Learned estimates of DFT results for possibly hypothetical materials

Calculations on CaRhGa [P4/nmm] with ML-r2SCAN yield a mass per unit volume of 5.67 g/cm3. With ML-r2SCAN+U, we obtain for PuTa₂O₇ [C2/c, monoclinic] an E(lowest non-FM order) − E(FM) of 0 meV per magnetic atom.